A fitted model's guesses for real and hypothetical materials.

ML-r2SCAN+rVV10 predicts that a (1$\bar{1}$0) slab of Cs$_2$S in P1, triclinic (from the bulk band edges) has an E$_{vac}$ − E$_{VBM}$ of 2.59 eV. ML-DFT-r2SCAN gives the (20-1) surface of Zn2MgTeO6 in C2/m (from the bulk band edges) an E$_{vac}$ − E$_{VBM}$ of 7.15 eV. ML-DFT-r2SCAN gives the (01-12) surface of PdThF6 in R-3 (from the bulk band edges) an E$_{vac}$ − E$_{VBM}$ of 7.78 eV. ML-DFT-HSE06 gives the (11-1) surface of Ge2CoSi2O7 in C2/c (from the bulk band edges) an E$_{vac}$ − E$_{VBM}$ of 6.85 eV. ML-DFT-r2SCAN gives the (001) surface of Sr3Ga3N5 in C2/c (from the bulk band edges) an E$_{vac}$ − E$_{VBM}$ of 2.80 eV. ML-DFT-r2SCAN gives a (031) slab of Cs$_2$ScAlCd$_2$F$_{12}$ in Imma, orthorhombic (from the bulk band edges) an E$_{vac}$ − E$_{VBM}$ of 8.17 eV. ML-DFT-HSE06 predicts that a (110) slab of Mg$_{28}$TeP$_7$N$_{27}$ in Ama2, orthorhombic (from the bulk band edges) has an E$_{vac}$ − E$_{VBM}$ of 4.17 eV. ML-DFT-r2SCAN predicts that a (001) slab of Ba$_4$MgGa$_2$S$_6$F$_4$ in Cmce, orthorhombic (from the bulk band edges) has an E$_{vac}$ − E$_{VBM}$ of 5.48 eV. ML-DFT-r2SCAN predicts that the (101) surface of Sr3Bi2O6 in I4/mmm (from the bulk band edges) has an E$_{vac}$ − E$_{VBM}$ of 3.37 eV. ML-DFT-HSE06 predicts that a (11$\bar{2}$0) slab of Na$_3$Ba$_3$AlP$_4$ in P6$_3$mc, hexagonal (from the bulk band edges) has an E$_{vac}$ − E$_{VBM}$ of 2.54 eV. ML-DFT-HSE06 predicts that the (0001) surface of Li2MnSn3O8 in R-3m (from the bulk band edges) has an E$_{vac}$ − E$_{VBM}$ of 4.99 eV. ML-DFT-HSE06 predicts that a (11$\bar{2}$0) slab of LaF$_3$ in P6$_3$/m, hexagonal (from the bulk band edges) has an E$_{vac}$ − E$_{VBM}$ of 10.33 eV. ML-DFT-r2SCAN predicts that a (100) slab of Th$_3$W$_4$N$_{12}$ in Amm2, orthorhombic (from the bulk band edges) has an E$_{vac}$ − E$_{VBM}$ of 4.80 eV. ML-DFT-HSE06 gives a (12$\bar{3}$2) slab of Mo$_{17}$O$_{24}$ in R$\bar{3}$, rhombohedral (from the bulk band edges) an E$_{vac}$ − E$_{VBM}$ of 5.17 eV. ML-DFT-HSE06 predicts that the (001) surface of FeS in P4/nmm (from the bulk band edges) has an E$_{vac}$ − E$_{VBM}$ of 5.74 eV. ML-DFT-HSE06 gives the (0001) surface of KLiRuCl6 in P-31c (from the bulk band edges) an E$_{vac}$ − E$_{VBM}$ of 6.31 eV.